| compound | space group | system | method | remark | result |
|---|---|---|---|---|---|
| K(110)–MoO2(100) (tugarinovite structure) interface | - | - | ML-r2SCAN+rVV10 | this method failed a lab check | ideal work of separation 1.2 J/m^2 |
| ZnIn2SnP4 | I-42m | Mg-for-In substitution | ML-DFT-HSE06 | further charges may be stable | (0/-) acceptor level above the valence band 0.0 eV |